ML estimates for real and hypothetical materials (not calculations).

ordered Ga₀.₂₅Al₀.₇₅P in P-43m, interstitial aluminum diffusion, ion charge: 3, path: the easiest by ML-HSE06 on a learned potential's paths → migration barrier E_m 1.5 eV
PbErO3 in Cm, at 300 K by ML-r²SCAN → isotopically pure lattice thermal conductivity 3.2 W/(m·K)
Cs2 Hg1 O4 Ti1 in P2₁/m by ML-r²SCAN+U → bulk modulus B 31 GPa
non-crystalline Al₀.₃₆Hf₀.₂₇Ta₀.₂₇Sc₀.₁O₁.₉₁ by ML-r²SCAN (remark: a learned potential made the glass) → DC dielectric constant 15
Pb2Hf3S8 in C2/m by ML-r²SCAN → bulk modulus B 46 GPa
Mg4 P4 Zr1 in P-1 by ML-r²SCAN → bulk modulus B 65 GPa
Sr0.5Pb0.5HfO3/NaNbO3 on SrTiO3(001) by an ML model of a dielectric-dependent hybrid with spin–orbit coupling (remark: this method failed a lab check) → valence band offset ΔE_v (positive if lower in NaNbO₃) 1.1 eV
ZrCr3InMo in R3 by ML-r²SCAN → shear modulus G 58 GPa
TiAl(101) (P4/mmm)/BaF₂(111) (Fm-3m) interface by ML-r²SCAN+rVV10 (remark: this method failed a lab check) → work of separation W_sep 0.8 J m-2
CdInSbTe in R3m by ML-optB86b-vdW → formation energy from the elements -0.2 eV per atom
Cr1 Hf3 O4 in P4/mmm by ML-r²SCAN → estimated E_g 0.0 eV
spinel CdSc₂S₄ by ML-r²SCAN → static relative permittivity 15
La3 Mo1 O7 in P2₁2₁2₁ by ML-r²SCAN+U and HSE06 → static relative permittivity 29
HoAs(100) (Fm-3m)/BiAlO₃(11-20) (R3c) contact by ML-r²SCAN+rVV10 with HSE06 band edges (remark: this method failed a lab check; 4f levels left out) → Schottky barrier Φ_n 0.7 eV
wolframite-type GaNbO₄, vacancy-mediated gallium self-diffusion, ion charge: 3, path: the easiest by ML-HSE06 on a learned potential's paths → migration barrier E_m 2.1 eV
Ti2Zn3Si4 in Cmce, (001) surface by ML-r²SCAN → γ_surf 1.1 J m-2
Ba(AsF6)2 in P1, interstitial H, in the growth that favours it most by ML-r²SCAN+rVV10 with HSE06 band edges (remark: further charges may be stable) → E_form (E_F at midgap) 0.6 eV
a-In₀.₅₆Ga₀.₀₈Ge₀.₃₆ by ML-r²SCAN with HSE06's shift (remark: a learned potential made the glass; this method failed a lab check) → estimated E_g (Tauc) 0.4 eV
non-crystalline Ta₀.₄Al₀.₃Si₀.₃O₂.₀₅ by ML-r²SCAN (remark: a learned potential made the glass) → estimated E_g including tail states 3.7 eV
amorphous Ni87Cr13 oxide by ML-r²SCAN+rVV10 (remark: a learned potential made the glass) → energy of formation from the elements -1.6 eV per atom
orthorhombic Sc₂Mo₃O₁₂, substitutional zirconium on the scandium site by ML-r²SCAN with HSE06 band edges (remark: further charges may be stable) → trap level E_t − E_v (+1/0) 4.2 eV
La1 Mo1 O4 in P4/nbm by ML-r²SCAN, quasi-harmonic to first order → direction-averaged linear expansion coefficient α_L(300 K) computed with the r2SCAN functional 8 ppm/K
Nb4 Ni1 P1 in P4/mcc, (0 0 1)-oriented surface by ML-r²SCAN → vacuum work function 4.4 eV
C1 N2 Zn1 in I-42d, substitutional cobalt on the zinc site by ML-r²SCAN with HSE06 band edges (remark: further charges may be stable) → trap level E_t − E_v (0/−1) 3.8 eV